tetragonal Y3Sc30Ni7Ag3Sn7Ru14 [P4/mmm, #123] was studied in ML-r2SCAN, where its DOS at the Fermi level equals 0.36 per eV per atom.
tetragonal ZrV2Al4 [I4/mmm, #139] was studied in ML-r2SCAN, where its DOS at the Fermi level equals 0.22 per eV per atom.
Within ML-r2SCAN, tetragonal Ta8O5 [P-4m2, #115] is found to have a DOS at the Fermi level of 0.30 per eV per atom.
orthorhombic Pt2Si3Zn3 [Pmmm, #47] was studied in ML-r2SCAN, where its DOS at the Fermi level equals 0.25 per eV per atom.
monoclinic Ca3La2Rh2 [C2/m, #12] was studied in ML-r2SCAN, where its DOS at the Fermi level equals 0.53 per eV per atom.
Within ML-r2SCAN, Sr2Hf2Zn3Cu2Pt8 [C2/m] is found to have a DOS at the Fermi level of 0.35 per eV per atom.
Within ML-r2SCAN, AgZn3 [Pmm2] is found to have a DOS at the Fermi level of 0.21 per eV per atom.
orthorhombic MgAg2Zn10 [Fmmm, #69] was studied in ML-r2SCAN, where its DOS at the Fermi level equals 0.27 per eV per atom.
YTiPd [Cmcm] was studied in ML-r2SCAN, where its DOS at the Fermi level equals 0.8 per eV per atom.
Within ML-r2SCAN, tetragonal TiRh5Zn2 [I4/mmm, #139] is found to have a DOS at the Fermi level of 0.53 per eV per atom.
tetragonal ScZrCu4Ga2 [P4/mmm, #123] was studied in ML-r2SCAN, where its DOS at the Fermi level equals 0.25 per eV per atom.
orthorhombic In5Ga16Bi10Sb3 [Pmc2_1, #26] was studied in ML-r2SCAN, where its DOS at the Fermi level equals 0.26 per eV per atom.
Hf2Rh3Pt [R-3m] was studied in ML-r2SCAN, where its DOS at the Fermi level equals 0.7 per eV per atom.
orthorhombic CrPt [Pnma, #62] was studied in ML-r2SCAN, where its DOS at the Fermi level equals 0.8 per eV per atom.
tetragonal Ba2LaIn [P4/nmm, #129] was studied in ML-r2SCAN, where its DOS at the Fermi level equals 0.7 per eV per atom.
tetragonal HfPd4Cu4 [I4/mmm, #139] was studied in ML-r2SCAN, where its DOS at the Fermi level equals 0.29 per eV per atom.